ML-r²SCAN predicts that the (112) surface of Sr3WO6 [P1] has an ionization potential of 5.1 eV. ML-r²SCAN+U gives Lu$_4$Ta$_2$Cu$_2$Ni$_3$O$_{16}$ [C2/c, no. 15] a bulk modulus of 169 GPa. ML-r²SCAN predicts that CsCePdS$_3$ [P2$_1$/m, no. 11] has a resistivity at 300 K of 121 μΩ cm. ML-r²SCAN gives ScRh3 on AlAs(001) an interface energy of 0.0 J/m². ML-r²SCAN+rVV10 predicts that orthorhombic V$_2$C(010) on a triclinic In$_4$Sn$_3$O$_{12}$(01$\bar{1}$) substrate (remark: this method failed a lab check) has a work of separation of 3.8 J/m². ML-r²SCAN gives amorphous SiO2/HfO2 with an oxide layer of 50% Li and 50% Sn (remark: a learned potential made the glass; this method failed a lab check; the HfO2 is largely crystalline) a threshold shift of -0.47 V. ML-r²SCAN+rVV10 predicts that Pr(HSeO$_3$)(SeO$_3$) [Pca2$_1$, no. 29] has a shear modulus of 25 GPa. ML-r²SCAN predicts that Gd$_2$W$_2$O$_7$ [R3m, no. 160] has a shear modulus of 82 GPa. ML-r²SCAN with HSE06's shift gives glassy La$_{0.72}$Lu$_{0.16}$Si$_{0.12}$O$_{1.21}$N$_{0.23}$ (remark: a learned potential made the glass; this method failed a lab check) an estimated Tauc gap of 3.5 eV. ML-r²SCAN predicts that glassy Si$_{0.52}$Ti$_{0.48}$O$_{1.43}$N$_{0.38}$ (remark: a learned potential made the glass) has an estimated gap with tail states of 2.1 eV. ML-HSE06 + spin-orbit coupling predicts that In0.5Ga0.5P/Si0.75Ge0.25 on GaAs(001) (remark: this method failed a lab check) has an electron barrier from the first layer into the second of -0.6 eV. ML-r²SCAN and r²SCAN+rVV10 predicts that Cs$_3$AsSe$_4$ [P6$_3$/mmc, no. 194] has an electronic permittivity of 3.9. ML-r²SCAN gives Mn$_4$AsS$_2$ [I4/mmm, no. 139] a bulk modulus of 40 GPa. ML-r²SCAN+rVV10 gives the GaSe monolayer/Bi(01$\bar{1}$2) interface a unrelaxed work of separation of 0.3 J/m². ML-r²SCAN predicts that AgMo/a-ZrO$_2$, with 7 interfacial O atoms per nm² (remark: a learned potential made the glass) has a unrelaxed work of separation of 2.5 J/m². ML-r²SCAN with HSE06 band edges gives substitutional titanium on the oxygen site in BiGaTeO$_6$ [P312, no. 149] (remark: further charges may be stable) a transition level above valence band (0/-1) of 2.5 eV. ML-r²SCAN+rVV10 predicts that Sm$_3$Sc$_2$Al$_3$O$_{12}$ [Ia$\bar{3}$d, no. 230] has a bulk modulus of 173 GPa. ML-r²SCAN+U predicts that Mn$_2$ZrTaO$_8$ [Cmmm, no. 65] has a formation energy of -2.7 eV per atom. ML-r²SCAN predicts that the (010) surface of CrFe$_{14}$Si [Cmmm, no. 65] has a work function of 4.7 eV. ML-r²SCAN predicts that Lu$_3$Zr/a-ZrO$_2$ (remark: a learned potential made the glass) has a unrelaxed work of separation of 4.8 J/m². ML-r²SCAN+rVV10 with HSE06 band edges predicts that monolayer Bi2Te3 on Sc(10-10) (remark: this method failed a lab check) has an electron barrier of -0.5 eV. ML-r²SCAN with HSE06 band edges predicts that a lithium interstitial in Li$_6$Rh$_2$O$_7$ [P$\bar{1}$, no. 2] (remark: further charges may be stable) has a transition level above valence band (+1/0) of 1.4 eV. ML-r²SCAN with HSE06 band edges predicts that substitutional vanadium on the magnesium site in magnesium silicon nitride [R$\bar{3}$m, no. 166] (remark: further charges may be stable) has a transition level above valence band (+1/0) of 2.3 eV. ML-r²SCAN with HSE06's shift gives glassy Ge$_{14}$Si$_{14}$Se$_{55}$S$_{17}$ (at.%) (remark: a learned potential made the glass; this method failed a lab check) an estimated Tauc gap of 1.9 eV.